| compound | space group | system | functional | defect formation enthalpy ΔHf [eV] |
|---|---|---|---|---|
| orthorhombic BaGdO3 | Imma, #74 | neutral oxygen-site vacancy (V(O)), O-rich limit | ML-r²SCAN | 0.1 |
| Ni3CuGe | P63/mcm | neutral Cu vacancy, Cu-rich | ML-r²SCAN | 0.8 |
| La3V10Si8AsO35 | P-1 | neutral O vacancy, O-rich | ML-r²SCAN+U | 4.9 |
| Ga2Ti5N3 | R-3m | neutral Ga vacancy, Ga-rich | ML-r²SCAN | 2.8 |
| tetragonal BaCr4O6 | P4/mmm, #123 | neutral oxygen-site vacancy (V(O)), O-rich limit | ML-r²SCAN | 4.9 |
| TaF | Pm-3m | neutral Ta vacancy, Ta-rich | ML-r²SCAN | 1.2 |
| monoclinic ZnGe2MoO8 | P2, #3 | neutral oxygen-site vacancy (V(O)), O-rich limit | ML-r²SCAN | 3.6 |
| La3Ga2Pd4Pt3 | Cmcm | neutral La vacancy, La-rich | ML-r²SCAN | 4.0 |